Machine-learning estimates, not calculations

{"compound": "wurtzite AlN", "system": "Al-on-N antisite defect next to an Y substitutional on Al", "method": "ML-estimated HSE06", "complex binding energy ((Al_N-Y_Al)^-2 from Al_N^-2 + Y_Al^0, energy cost of separating the pair) [eV]": 0.41}
{"compound": "4H-SiC", "space_group": "P63mc, hexagonal", "system": "As substitutional on C next to an As substitutional on Si", "method": "ML-predicted HSE06", "complex binding energy ((As_C-As_Si)^+2 from As_C^+1 + As_Si^+1, energy cost of separating the pair) [eV]": -0.53}
{"compound": "α-CaF2", "system": "Ga substitutional on Ca next to a Cu interstitial defect", "method": "ML-HSE06", "remark": "shallow levels aren't counted", "ε(+3/+2) − Ev [eV]": 2.81}
{"compound": "polar orthorhombic HfO2", "space_group": "Pca21, orthorhombic", "system": "Be substitutional on Hf next to a Ni interstitial defect", "method": "ML-estimated HSE06", "complex binding energy ((Be_Hf-Ni_i)^-2 from Be_Hf^-2 + Ni_i^0, energy cost of separating the pair) [eV]": 1.18}